# Predictions of a model fitted to DFT for possibly hypothetical materials

1. triclinic Al3K3OSSe4 (P-1): ML-r2SCAN shear modulus 9.5 GPa
2. trigonal In3Pt2 (P-3m1), neutral indium vacancy defect (v_In), In-rich: ML-r2SCAN formation energy 1.40 eV
3. tetragonal Cl5Fr2Ni (P4/mmm): ML-r²SCAN+U+rVV10 electron effective mass 4.5 electron masses
4. Ca2GeAsOF3 (P21), (011) surface, from the bulk band edges: ML-HSE06 ionization energy 4.59 eV
5. orthorhombic Hf3O7S5Si2Sr (Pnma), nitrogen replacing sulfur (N_S): ML-r²SCAN with HSE06 band edges (remark: further charges may be stable) transition level above valence band (0/-1) 0.89 eV
6. La4RuSi5O18 (P1): ML-HSE06 predicted band gap 2.69 eV
7. rhombohedral Fe2LaO6Sb (R3): ML-r²SCAN+U, with HSE06's ε∞ static dielectric constant 24.9
8. monoclinic AgBiSe3Sr (20-1) surface (P2_1/m): ML-r²SCAN+rVV10 ionization energy 4.76 eV